Values estimated by a neural network (not calculations)

We ran ML-r²SCAN+rVV10 with HSE06 band edges on Sr₃SnO(110) on InF₃(101̄1) (remark: this method failed a lab check) and found that its ΦBn is 0.02 eV.
We ran ML-r²SCAN+rVV10 with HSE06 band edges on LaRu₂(110) on MgGeP₂(100) (remark: this method failed a lab check) and found that its ΦBn is 0.93 eV.
We ran ML-r²SCAN+rVV10 with HSE06 band edges on Ta₄AlC₃(0001) on KCuO₂(110) (remark: this method failed a lab check) and found that its ΦBn is 0.62 eV.
When Sc₃InN(100) on Sb₂Se₃(100) is calculated with ML-r²SCAN+rVV10 with HSE06 band edges (remark: this method failed a lab check), the ΦBn is 0.49 eV.
When ZrMo₂(110) on ScAl₃N₄(010) [wurtzite (11-20)] is calculated with ML-r²SCAN+rVV10 with HSE06 band edges (remark: this method failed a lab check), the ΦBn is 2.07 eV.
When Mo(110) on KBrO₃(112̄0) is calculated with ML-r²SCAN+rVV10 with HSE06 band edges (remark: this method failed a lab check), the ΦBn is 1.93 eV.
When HfH₂(101) on BaGeO₃(001) is calculated with ML-r²SCAN+rVV10 with HSE06 band edges (remark: this method failed a lab check), the ΦBn is 0.27 eV.
We ran ML-r²SCAN+rVV10 with HSE06 band edges on NiSi(001) on Ba₂OTe(001) (remark: this method failed a lab check) and found that its ΦBn is 0.60 eV.
When R-3m Bi4Se3(0001) on Fm-3m Mg2Sn(111) is calculated with ML-r²SCAN+rVV10 with HSE06 band edges (remark: this method failed a lab check), the ΦBn is 0.29 eV.
We ran ML-r²SCAN+rVV10 with HSE06 band edges on Ru(101̄0) on InGaSb₂(100) [zincblende (110)] (remark: this method failed a lab check) and found that its ΦBn is -0.13 eV.
We ran ML-r²SCAN+rVV10 with HSE06 band edges on Pd₃Te₂(010) on CdZnTe₂(001) [zincblende (100)], coincidence cell 3 (remark: this method failed a lab check) and found that its ΦBn is 0.98 eV.
We ran ML-r²SCAN+rVV10 with HSE06 band edges on CuTe(001) on K₃AuO(110) (remark: this method failed a lab check) and found that its ΦBn is 0.89 eV.
We ran ML-r²SCAN+rVV10 with HSE06 band edges on RuO₂(110) on RuGe(100) (remark: this method failed a lab check) and found that its ΦBn is 0.41 eV.
When ZrAl₃(001) on orthorhombic BaTiO₃(100) is calculated with ML-r²SCAN+rVV10 with HSE06 band edges (remark: this method failed a lab check), the ΦBn is 0.29 eV.
We ran ML-r²SCAN+rVV10 with HSE06 band edges on ScAl₃(100) on FeBO₃(101̄4) (remark: this method failed a lab check) and found that its ΦBn is 1.04 eV.
We ran ML-r²SCAN+rVV10 with HSE06 band edges on Fe(100) on BaNb₂O₆(001) (remark: this method failed a lab check) and found that its ΦBn is 0.58 eV.
We ran ML-r²SCAN+rVV10 with HSE06 band edges on Re(0001) on AgGaS₂(101) (remark: this method failed a lab check) and found that its ΦBn is 0.72 eV.
We ran ML-r²SCAN+rVV10 with HSE06 band edges on ScPt(110) on BaSiO₃(001) (remark: this method failed a lab check) and found that its ΦBn is 1.17 eV.
We ran ML-r²SCAN+rVV10 with HSE06 band edges on Cu(110) on BaSrTi₂O₆(100) [perovskite (110)] (remark: this method failed a lab check) and found that its ΦBn is 0.11 eV.
When Im-3m Na(110) on P3121 Te(10-10) is calculated with ML-r²SCAN+rVV10 with HSE06 band edges (remark: this method failed a lab check), the ΦBn is 0.12 eV.
When CoSi₂(110) on HgCdTe₂(001) [zincblende (100)] is calculated with ML-r²SCAN+rVV10 with HSE06 band edges (remark: this method failed a lab check), the ΦBn is -0.11 eV.
When CoPt(100) on HfSe₂(0001) is calculated with ML-r²SCAN+rVV10 with HSE06 band edges (remark: this method failed a lab check), the ΦBn is 0.18 eV.
When P-6m2 NbN(10-12) on Fm-3m K2O(110) is calculated with ML-r²SCAN+rVV10 with HSE06 band edges (remark: this method failed a lab check), the ΦBn is 0.34 eV.
We ran ML-r²SCAN+rVV10 with HSE06 band edges on Fm-3m PtSn2(111) on P4mm BaTiO3(210) (remark: this method failed a lab check) and found that its ΦBn is 0.21 eV.